ML-r2SCAN+rVV10 gives a (010) slab of Cs2ZnGeTe4 in C2/c, No. 15 a surface energy of 0.22 J/m2.
ML-r2SCAN gives ZrVSi on O-terminated diamond(001) a specific interface energy γi of -4.72 J/m2.
ML-r2SCAN predicts that the rubidium potassium gallium fluoride RbK2Ga3F12 in R-3m, No. 166 has a CBM effective mass of 0.58 mₑ.
ML-r2SCAN gives ordered Sr3Ga0.5In0.5 in I4/mmm, No. 139 a formation enthalpy of -0.23 eV atom⁻¹.
ML-r2SCAN+rVV10 gives amorphous Al0.94Bi0.06O0.6N0.6 (remark: a learned potential made the glass) an E of 186 GPa.
ML-r2SCAN+rVV10 with HSE06 band edges predicts that B2 HoMg(110)/orthorhombic strontium zirconate (001) (remark: this method failed a lab check; 4f levels left out) has an n-type barrier height of 0.52 eV.
ML-r2SCAN+rVV10 gives CsBaSrGa2Br7Cl2 in P2_1/c, No. 14 (remark: without LO-TO splitting) an ω_max(Γ) of 295 1/cm.
ML-r2SCAN with HSE06's shift gives amorphous (La2O3)0.53(Nb2O5)0.47 (remark: a learned potential made the glass; this method failed a lab check) an estimated Tauc bandgap Eg of 4.67 eV.
ML-r2SCAN+rVV10 with HSE06 band edges gives a P-on-Zn substitution in Zn4Cd2Sb3As3 in P422, No. 89 (remark: further charges may be stable) a (1+/0) charge transition level above the VBM of 0.51 eV.
ML-r2SCAN with HSE06's shift predicts that amorphous Zr0.73Mg0.27O0.692N0.692 (remark: a learned potential made the glass; this method failed a lab check) has an estimated Tauc bandgap Eg of 3.08 eV.
ML-r2SCAN with HSE06 band edges predicts that the TaPt3/gallium phosphide (001) interface (remark: this method failed a lab check) has an n-type barrier height of 1.17 eV.
ML-r2SCAN predicts that Mn2Zn6Cu intermetallic in Immm, No. 71 has a modulus of rigidity (G) of 43.8 GPa.
ML-HSE06 + spin-orbit coupling gives the interface of In0.0625Ga0.9375As0.6875Sb0.3125 with Zn0.1875Cd0.25Mg0.5625S0.4375Se0.1875Te0.375 on a (110) InP substrate (remark: this method failed a lab check) a ΔEv (In0.0625Ga0.9375As0.6875Sb0.3125 relative to Zn0.1875Cd0.25Mg0.5625S0.4375Se0.1875Te0.375) of 1.20 eV.
ML-r2SCAN+rVV10 predicts that amorphous (SnO2)0.581(Ga2O3)0.148(In2O3)0.142(ZrO2)0.129 (remark: a learned potential made the glass) has an E of 124 GPa.
ML-r2SCAN predicts that a crystalline Ta3MoN4 gate electrode on amorphous hafnium oxide (remark: a learned potential made the glass) has an ideal work of separation with unrelaxed surfaces of 1.33 J/m2.
ML-PBEsol gives the hafnium iridium scandium phosphide HfIr6ScP in F-43m, No. 216 a modulus of rigidity (G) of 126 GPa.
ML-r2SCAN gives (Pm,Ho)Ox-inserted amorphous SiO2/HfO2 (inserted cations: 75% Pm, 25% Ho) (remark: a learned potential made the glass; this method failed a lab check; the HfO2 is largely crystalline) a threshold voltage shift ΔVth of -0.502 V.
ML-r2SCAN+rVV10 gives the tungsten sulfide W19S36 in R3, No. 146 a modulus of rigidity (G) of 37.9 GPa.
ML-r2SCAN with HSE06's shift gives amorphous Ge34Sb8Se24S34 (remark: a learned potential made the glass; this method failed a lab check) an estimated Tauc bandgap Eg of 1.45 eV.
ML-r2SCAN gives a (001) slab of lithium strontium germanide LiSrGe2 in Pnma, No. 62 a surface energy of 0.70 J/m2.
ML-r2SCAN+rVV10 predicts that hexagonal manganese telluride (10-12) deposited on cubic germanium(110) (remark: this method failed a lab check) has a work of separation W_sep of 1.14 J/m2.
ML-r2SCAN predicts that Hf3Zr2Ga3 intermetallic in Immm, No. 71 has an ωp of 3.15 eV.
ML-r2SCAN predicts that Mg4Zn4TeSe7 in F-43m has a static εr of 8.1.
ML-HSE06 predicts that the vanadium tungsten oxide V2W3O14 in P2/c, No. 13 has an estimated band-gap energy of 2.58 eV.
an ML model of the study of adsorption in HSE06 (starting from r2SCAN's structures) predicts that a (001) slab of strontium lutetium oxide Sr2Lu2O5 in Cmcm, No. 63 has a DFT-HSE06 adsorption energy of atomic hydrogen of 0.33 eV.
ML-HSE06 predicts that KTePSe2S2 in Imm2 has an electronic contribution to the dielectric constant of 6.34.
ML-r2SCAN on a learned potential's paths predicts that Ga migration by the interstitial mechanism in La8Mg4Ga21Ge3 in P-3m1 (path: the easiest) has a migration energy barrier of 0.44 eV.
ML-r2SCAN gives an Os3Ta gate electrode on amorphous hafnium silicate (remark: a learned potential made the glass) an ideal work of separation with unrelaxed surfaces of 1.62 J/m2.
ML-HSE06 + spin-orbit coupling predicts that the interface of Ga0.5625In0.4375As with gallium arsenide on a (001) In0.25Ga0.75As substrate (remark: this method failed a lab check) has a ΔEv (In0.4375Ga0.5625As relative to GaAs) of 0.00 eV.
ML-r2SCAN gives Sr4CaGaGeH8 in C2, No. 5 (at 300 K) a phonon thermal conductivity of the isotopically pure crystal of 1.66 W/m·K.
ML-r2SCAN predicts that Ca2ZnIn7 intermetallic in P-4m2, No. 115 has an ωp of 4.37 eV.
ML-r2SCAN+D3 gives amorphous Y59S41 (at.%) (remark: a learned potential made the glass) an estimated band gap excluding tail states of 2.64 eV.